Approximate values from a learned model for real and hypothetical materials (not first-principles results).

When GaSnBiTe (gallium tin bismuth telluride) (space group R3m, rhombohedral) is calculated with ML-r²SCAN, the mean linear CTE at 300 K is 7.8 10⁻⁶/K.

When InHf4N4 (space group I4/m) is calculated with ML-r2SCAN, quasi-harmonic to first order, the r2SCAN-calculated average linear thermal expansivity at T = 300 K is 6.8 10⁻⁶/K.

We ran ML-r2SCAN+rVV10, quasi-harmonic to first order on germanium(II) sulfide (GeS) (space group R3m, rhombohedral) and found that its r2SCAN-calculated average linear thermal expansivity at T = 300 K is 12.6 10⁻⁶/K.

When intermetallic Ga₁₅NiPd₂ (space group P3̄m1, trigonal) is calculated with ML-r²SCAN, the mean linear CTE at 300 K is 18.2 10⁻⁶/K.